{"compound": "BaZrO3 (barium zirconium oxide)", "space_group": "R-3c, rhombohedral", "system": "Co substituting for Zr (CoZr)", "method": "ML-r2SCAN with HSE06 band edges", "remark": "further charges may be stable", "(0/+) defect level above the top of the valence band [eV]": 1.10}
{"compound": "Mg8B5N10I", "space_group": "Imma, orthorhombic", "system": "B-on-N antisite defect (BN)", "method": "ML-r2SCAN with HSE06 band edges", "remark": "further charges may be stable", "(0/+) defect level above the top of the valence band [eV]": 1.87}
{"compound": "CdGaSbSe", "space_group": "R3m, rhombohedral", "system": "Si substituting for Ga (SiGa)", "method": "ML-r2SCAN+rVV10 with HSE06 band edges", "remark": "further charges may be stable", "(0/+) defect level above the top of the valence band [eV]": 0.98}
{"compound": "SnNb2O6 (tin niobium oxide)", "space_group": "C2/c, monoclinic", "system": "Cl substituting for O (ClO)", "method": "ML-r2SCAN with HSE06 band edges", "remark": "further charges may be stable", "(0/+) defect level above the top of the valence band [eV]": 2.07}
{"compound": "ordered Cd0.5Mg0.5S", "space_group": "I-42d, tetragonal", "system": "Pd substituting for Cd (PdCd)", "method": "ML-HSE06", "remark": "further charges may be stable", "(0/+) defect level above the top of the valence band [eV]": 0.46}
{"compound": "Ba4N2Se", "space_group": "I4/mmm", "system": "N vacancy", "method": "ML-HSE06", "remark": "further charges may be stable", "(0/+) defect level above the top of the valence band [eV]": 1.27}
{"compound": "CaSnS3 (calcium tin sulfide)", "space_group": "Pnma, orthorhombic", "system": "Ca self-interstitial (Ca_{i})", "method": "ML-HSE06", "remark": "further charges may be stable", "(0/+) defect level above the top of the valence band [eV]": 1.67}
{"compound": "InSb (indium antimonide)", "space_group": "P63mc, hexagonal", "system": "In self-interstitial (In_{i})", "method": "ML-DD-RSH-CAM", "remark": "further charges may be stable", "(0/+) defect level above the top of the valence band [eV]": 0.44}
{"compound": "ZnBeGe2N4", "space_group": "I-4", "system": "Al on Zn's site", "method": "ML-r2SCAN with HSE06 band edges", "remark": "further charges may be stable", "(0/+) defect level above the top of the valence band [eV]": 3.80}
{"compound": "Hf2TeS6", "space_group": "C2/m, monoclinic", "system": "Nb substituting for Hf (NbHf)", "method": "ML-DD-RSH-CAM", "remark": "further charges may be stable", "(0/+) defect level above the top of the valence band [eV]": 1.00}
{"compound": "AcV2O6(BrO3)", "space_group": "Pbcm, orthorhombic", "system": "Mo substituting for vanadium (Mo_{V})", "method": "ML-DD-RSH-CAM", "remark": "further charges may be stable", "(0/+) defect level above the top of the valence band [eV]": 3.18}
{"compound": "RhF3", "space_group": "R-3c", "system": "interstitial H", "method": "ML-HSE06", "remark": "further charges may be stable", "(0/+) defect level above the top of the valence band [eV]": 2.14}